Estimated by a model fitted to DFT

wurtzite ZnO, Sn-Cu pair (Sn_Zn–Cuᵢ)
functional: ML-HSE06
E_bind for Fermi level at the conduction band minimum (positive means attraction): 0.2 eV